According to ML-HSE06 + spin-orbit coupling, AlxGa1−xSb (x = 0.8125)/GaSb, pseudomorphic on InP(001) (remark: this method failed a lab check) has an electron barrier from the first layer into the second of 0.05 eV.